These calculated values have been blurred a little, so none is exact

low quartz (SiO2), aluminum-carbon pair (Al_{Si}–C_{O}) by approximate HSE06 hybrid DFT (remark: Al_Si–C_O(0) has rearranged away from the named sites; Al_Si–C_O(-1) is lower with its parts further apart) -> transition level above valence band (0/-1) 4.32 eV
zinc-blende GaAs (F-43m), As on Ga's site next to Si on Ga's site by approximate HSE06 hybrid DFT -> binding energy (positive if they attract) (between neutral defects) 0.21 eV
wurtzite GaN (P63mc), C on Ga's site next to S on N's site by approximate HSE06 hybrid DFT (remark: the host may rearrange around C_Ga–S_N(0)) -> binding energy (positive if they attract) (between neutral defects) 1.55 eV
diamond cubic Si, germanium-silicon pair (Ge_{Si}–Si_{i}) by approximate HSE06 hybrid DFT -> transition level above valence band (+2/0) 0.09 eV
bixbyite Y2O3, interstitial nitrogen diffusion, -3 charge state by approximate r2SCAN meta-GGA (remark: In r2SCAN a form with the displaced host atom further from the guest, or the host further rearranged, lies up to 0.3 eV below the lowest compact form) -> migration barrier (in all three dimensions) 1.94 eV
wurtzite AlN, oxygen-oxygen pair (O_{N}–O_{N}) by approximate HSE06 hybrid DFT -> binding energy (positive if they attract) (O_N(-1) + O_N(-1) → O_N–O_N(-2)) 0.74 eV
A-La2O3, nitrogen-vacancy pair (N_{O}–V_{O}) by approximate HSE06 hybrid DFT (remark: the host may rearrange around N_O–v_O(+8); N_O–v_O(+8) may not be converged; N_O–v_O(+7) has rearranged away from the named sites; N_O–v_O(+7) may not be converged; a level of N_O–v_O may be missing) -> transition level above valence band (+8/+7) 0.61 eV
GaP (F-43m), As migration by the vacancy mechanism, zinc-blende, on P's site, paired with a vacancy of P, charge +1 by approximate r2SCAN meta-GGA -> migration barrier (in all three dimensions) 3.22 eV
o-HfO2 (Pca2_1), magnesium-vacancy pair (Mg_{Hf}–V_{O}) by approximate HSE06 hybrid DFT -> transition level above valence band (-2/-4) 5.8 eV
4H-SiC, beryllium-magnesium pair (Be_{Si}–Mg_{Si}) by approximate HSE06 hybrid DFT (remark: Be_Si–Mg_Si(-4) may not be converged) -> binding energy (positive if they attract) (Be_Si(-2) + Mg_Si(-2) → Be_Si–Mg_Si(-4)) -1.58 eV
monoclinic ZrO2 (P21/c), Mg on Zr's site next to Sr on Zr's site by approximate HSE06 hybrid DFT (remark: the host may rearrange around Mg_Zr–Sr_Zr(-2)) -> transition level above valence band (-2/-4) 1.99 eV
Ge (Fd-3m), Ca migration by the interstitial mechanism, diamond-cubic, charge +2 by approximate r2SCAN meta-GGA -> migration barrier (in all three dimensions) 1.66 eV